crystal; space group; system; theory; remark; result
NdSmO3; Pnma; -; ML-HSE06; 4f levels left out; predicted band gap 5.88 eV
Al2CaSe4; Fddd, orthorhombic; neutral Ca monovacancy (VCa), Ca-rich; ML-r²SCAN; -; formation energy 6.87 eV
RhP3O9; P-1, triclinic; -; ML-r²SCAN; -; hole mass 6.7 m_e
(100)-oriented Al3CoFe surface; P2/m, monoclinic; -; ML-r²SCAN; -; surface energy 1.92 J/m2